amorphous SiO2–Sc2O3 (97.4 mol% SiO2, 2.6 mol% Sc2O3) / ML-DFT-r2SCAN (remark: a learned potential made the glass) / static relative permittivity: 4.04
NiInAlBr6 in P21/m, (10-1) surface / ML-DFT-r2SCAN / ionization potential (IP): 6.52 eV
Ca2GeSe4 in P2_1/c, neodymium substitutional on calcium, Δμ at the growth limit of lowest defect ΔHf / ML-r²SCAN with HSE06 band edges (remark: further charges may be stable) / defect formation enthalpy with the Fermi energy at midgap: 0.42 eV
amorphous In39Ge24As37 (at.%) / ML-DFT-r2SCAN (remark: a learned potential made the glass) / static relative permittivity: 24.1
O7Sc2Si2 in P4_12_12, gallium in an interstitial position / an ML model of the study of a defect (r²SCAN, against HSE06's band edges, with one trapped carrier's self-interaction removed) (remark: further charges may be stable) / mid-gap defect formation energy in the most favourable chemical-potential limit: 3.00 eV
Co3Ge6NiS6 (001) surface in P1 / ML-DFT-r2SCAN / E_surf: 0.79 J/m²
Al7Au3Ho (11-23) surface in R-3c / ML-DFT-r2SCAN / WF: 4.22 eV
LiLuSi (110) surface in F-43m / ML-BEEF-vdW, on RPBE's structures / ΔE_ads of H* (DFT, BEEF-vdW): -0.42 eV
Pt2Si/GaAs(100) contact / ML-DFT-r2SCAN / interfacial energy σ: 0.86 J/m²
BaCa2CdGaMn2Ti3 (11-20) surface in P-31m / ML-DFT-r2SCAN / WF: 3.17 eV
BiMnO(PO4) in P-1, Au on P's site / ML-r²SCAN+rVV10 with HSE06 band edges (remark: further charges may be stable) / (0/-1) defect level above the top of the valence band: 1.43 eV
B9MgN in R-3m, beryllium substitutional on nitrogen, Δμ at the growth limit of lowest defect ΔHf / ML-r²SCAN with HSE06 band edges (remark: further charges may be stable) / defect formation enthalpy with the Fermi energy at midgap: 3.02 eV
As7Ca in P2_1/c / ML-DFT-r2SCAN / electron effective mass: 0.55 m_e
Sn2V in Fddd / ML-DFT-HSE06 / predicted band gap: 0.00 eV
Au2Ni4Rh in R-3m / ML-DFT-r2SCAN / shear modulus: 63 GPa
L12 NbRh3(100) on L12 NbIr3(100) / ML-r²SCAN+rVV10 (remark: this method failed a lab check) / W_sep: 6.56 J/m²
As8Ga4K3Na9 in P4_332 / ML-HSE06 with spin-orbit coupling / predicted band gap: 1.18 eV
a-SiO2/a-HfO2 interface with Dy–Gd oxide interlayer (cation ratio 50:50) / ML-DFT-r2SCAN (remark: a learned potential made the glass; this method failed a lab check; the HfO2 is largely crystalline) / ΔVT: -0.416 V
Mg18GeSe6S13 in R-3, P on S's site / an ML model of the study of a defect (r²SCAN+rVV10, against HSE06's band edges, with one trapped carrier's self-interaction removed) (remark: further charges may be stable) / mid-gap defect formation energy in the most favourable chemical-potential limit: 0.94 eV
BeS2Zn (010) surface in Pm / ML-DFT-r2SCAN / E_surf: 0.52 J/m²
O6V2Zn in P4_2/mnm / ML-DFT-r2SCAN / low-frequency dielectric constant: 102
Ru2Si/GaAs(100) contact / ML-r²SCAN with HSE06 band edges (remark: this method failed a lab check) / n-type barrier height: 0.67 eV
BaF8Mg2 in Immm / ML-r²SCAN+U / electron effective mass: 6.0 m_e
Ca3Gd6K2O21Ti4 in P1 / ML-DFT-r2SCAN / electron effective mass: 4.8 m_e